Surrogate-model predictions for real and hypothetical materials

formula  space group  theory  intraband plasma frequency [eV]
In6PtNi2  P-3m1, trigonal  ML-DFT-r2SCAN  6.73